Compound & Space group & Case & Method & Remark & Result \\
\hline
trigonal Rh₂CuZn₃ intermetallic & P-3m1 & - & ML-r2SCAN & - & bulk modulus B 177 GPa \\
trigonal GdGeNbO₆ & P312 & temperature: 300 & ML-r2SCAN & - & average lattice thermal conductivity κL at 300 K without isotope scattering (Boltzmann transport equation, r2SCAN) 5 W/(m K) \\
orthorhombic BaAgIn₂Sn intermetallic & Imm2 & - & ML-r2SCAN & - & shear elastic modulus 22 GPa \\
Ba9Mg2Zn4O15 & P21/m & (201) surface, from the bulk band edges & ML-HSE06 & - & ionization energy 4.1 eV \\
film of ZnP₂(001) on SrNb₂O₆(010) & - & - & ML-r2SCAN+rVV10 with HSE06 band edges & - & Ev(ZnP₂) - Ev(SrNb₂O₆) 3.0 eV \\
a-SiO₂/a-HfO₂ heterostructure with a ternary oxide interlayer of 75 cation% Tc and 25 cation% Y & - & - & ML-r2SCAN & a learned potential made the glass; this method failed a lab check; the HfO2 is largely crystalline & shift in threshold voltage -0.25 V \\
Ba5Zn2As6H4O18 & Pna21 & - & ML-r2SCAN & - & formation enthalpy -1.9 eV/atom \\
monoclinic Sm₄Si₅O₁₄(AsO₄) & Pm & - & ML-HSE06 & 4f levels left out & predicted energy band gap 2.9 eV \\
rhombohedral Ba₈Co₃Au intermetallic & R-3m & - & ML-r2SCAN+rVV10 & - & intraband plasma frequency 1.7 eV \\
BeCu on CdS(000-1) & - & - & ML-r2SCAN & - & areal energy density of the interface 0.5 J/m2 \\
V(110) deposited on YF₃(001) (β-YF3 type) & - & - & ML-r2SCAN+rVV10 & this method failed a lab check & interfacial cleavage energy 1.1 J/m2 \\
Ta3Mg on amorphous HfO2 & - & - & ML-r2SCAN & a learned potential made the glass; this method failed a lab check & effective work function 3.4 eV \\
monoclinic NaCoPO₄ & P2₁/c & - & ML-HSE06 & - & ion-clamped dielectric constant 2.4 \\
Sn2Sc2O7 & Fd-3m & - & ML-r2SCAN+U & without LO-TO splitting & highest optical phonon frequency at Γ 780 cm^-1 \\
Ru4Zn2SnGe & P4/mmm & (105) surface & ML-LDA & - & workfunction 4.9 eV \\
Hf2CuSb & Fm-3m & (110) surface & an ML model of the study of adsorption in HSE06+D4 (starting from r2SCAN's structures) & - & ΔE_F* (HSE06+D4) -2.5 eV \\
orthorhombic MnZnSn intermetallic & Cmcm & (013) face & ML-r2SCAN & - & E_surf 0.8 J/m2 \\
ML SnS₂/NbSe₂ & - & - & ML-r2SCAN+rVV10 & - & work per unit area to rigidly separate the interface 0.2 J/m2 \\
Sb(0001) deposited on ZrSi(210) (FeB type) & - & - & ML-r2SCAN+rVV10 & this method failed a lab check & interfacial cleavage energy 1.0 J/m2 \\
interface of β-(AlₓIn₁₋ₓ)₂O₃ (x = 0.75) with β-AlₓIn₁₋ₓGaO₃ (x = 0.5), pseudomorphic on β-In₂O₃(010) & - & - & an ML model of a dielectric-dependent hybrid + spin-orbit coupling & this method failed a lab check & Ev(β-Al₁.₅In₀.₅O₃) - Ev(β-Al₀.₅In₀.₅GaO₃) -0.4 eV \\
tetragonal ordered Mg₀.₇₅Zn₂.₂₅SnPd₂ & I4mm & - & ML-r2SCAN & - & predicted energy band gap 0.0 eV \\
monoclinic Li₂ThWN₄ (lithium thorium tungsten nitride) & Pc & - & ML-PBEsol & - & bulk modulus B 85 GPa \\
tetragonal Ba₂MnVS₆ (barium manganese vanadium sulfide) & P-4m2 & - & ML-r2SCAN & without LO-TO splitting & highest optical phonon frequency at Γ 435 cm^-1 \\
tetragonal Sn & I4₁/amd & iridium dissolved at low concentration & ML-r2SCAN & - & solution energy E_sol (elemental solute reference) 0.2 eV \\